# Machine-learning estimates

HfO(TeO4) [Pnma] by ML-r²SCAN+U (remark: without LO-TO splitting) → highest optical phonon frequency at Γ 956 cm^-1
CrNi5 [Amm2], (100) surface by ML-RPBE → RPBE adsorption energy of O -0.4 eV
1L-Sb₂Te₃ contacted by W(110) by ML-r²SCAN+rVV10 with HSE06 band edges (remark: this method failed a lab check) → ΦBn -0.2 eV
amorphous Si₀.₅₉Al₀.₄₁O₀.₆₈₄N₀.₇₄₁ by ML-r²SCAN with HSE06's shift (remark: a learned potential made the glass; this method failed a lab check) → estimated Tauc gap 5.1 eV
Ba₂Zn(SeO₄)₂·6H₂O [#14] by ML-HSE06 hybrid DFT → estimated VBM–CBM gap 6.0 eV
Sc₃Al₃C [#227], single Sc ↔ C site swap, charge: 0 by ML-r2SCAN meta-GGA → close anti-site pair energy 6.1 eV
Sr3Se2O [Immm], (103) surface, from the bulk band edges by ML-HSE06 hybrid DFT → VBM depth below vacuum 4.6 eV
largely disordered Zr₃Ba gate electrode on a-ZrO₂ by ML-r2SCAN meta-GGA (remark: a learned potential made the glass) → work of separation W_sep without relaxation 3.9 J/m^2
MoAs [Pnma], (101) surface by ML-r2SCAN meta-GGA → work function 4.7 eV
C8H8Br2O4S [P-1] by ML-r²SCAN+rVV10 → electron band mass 5 m_e
Ca(001) on Sr-ended SrHfO3(010) (orthorhombic perovskite structure) by ML-r²SCAN+rVV10 (remark: this method failed a lab check) → interfacial work of separation 1.0 J/m^2
MgZr₄Au [#123] by ML-r2SCAN meta-GGA → Drude plasma frequency 3.3 eV
CaTi₂CdO₆ [#29] by ML-r2SCAN meta-GGA → r2SCAN-BTE orientationally averaged lattice thermal conductivity at 300 K in the isotopically pure limit 2.8 W/(m K)
amorphous Si₇₄B₂₆ (ρ = 2.450 g/cm³) by ML-r²SCAN+rVV10 (remark: a learned potential made the glass) → energy of formation from the elements 0.3 eV per atom
BiFeO₃ (101̄4) [#161] by ML-r2SCAN meta-GGA → specific surface energy 1.0 J/m^2
amorphous 37.9Bi₂O₃–37.2BaO–24.8HfO₂ (mol%) by ML-r²SCAN+rVV10 (remark: a learned potential made the glass) → mass density 7.4 g/cm^3